Surrogate-model predictions

surrogate HSE06 gives a complex of a C_Al substitution and a chromium interstitial in zinc-blende AlAs a pair binding energy for a Fermi level at mid-gap of 0.54 eV.
surrogate HSE06 predicts that the Ca_Si-Ca_Si complex in β-Si3N4 has a pair binding energy for a Fermi level at the conduction band's bottom of -1.85 eV.
ML-HSE06 predicts that the 1NN complex of a single Ba atom replacing Ge with O on the Ge sublattice in argutite (GeO2) has a pair binding energy at total charge -2 of 1.92 eV.
surrogate HSE06 gives the tin vacancy paired with a beryllium atom at an interstitial site in rutile SnO2 a binding energy in the neutral charge state of 5.4 eV.
estimated HSE06 gives F substituting for N in the first coordination shell of Ba on the Ga sublattice in wurtzite GaN (space group P63mc) a binding energy of the neutral pair of 3.36 eV.
ML-estimated HSE06 gives La on the B site next to a F interstitial in bulk hexagonal BN an energy gain upon La_B(0) + F_i(+1) → La_B–F_i(+1) of 3.16 eV.
estimated HSE06 predicts that an Y atom occupying a Ga site next to an O interstitial in β-Ga2O3 has a defect-pair binding energy for Y_Ga(0) + O_i(+1) → Y_Ga–O_i(+1) of 0.37 eV.
ML-estimated HSE06 predicts that a complex of Fe on the Zr sublattice and a single F atom replacing O at nearest-neighbour separation in HfZrO4 (space group Pc) (an ordered alloy) has a complex binding energy, F_O(+1) + Fe_Zr(-1) → F_O–Fe_Zr(0) of 0.35 eV.